According to ML-HSE06, Mn replacing Al (Mn_{Al}) in AlPO4 (space group P3_121) (remark: further charges may be stable) has a transition level ε(-/0) measured from the VBM of 3.26 eV.
According to ML-r2SCAN+rVV10, bilayer Nb2CoTe6 (remark: this method failed a lab check) has a work of separation W_sep of 0.370 J/m².